# Properties predicted by machine learning for known or invented materials (not calculations)

We ran ML-r²SCAN on Cs2FePSb2 [I-42d, #122] and found that its vibrational free energy (600 K) is -232 meV/atom.
When Zr2SiC [P6_3/mmc, #194] is calculated with ML-r²SCAN, the vibrational free energy (600 K) is -78 meV/atom.